Zn3GaB4 (Pmmm); ML-r2SCAN; C66: 94.8 GPa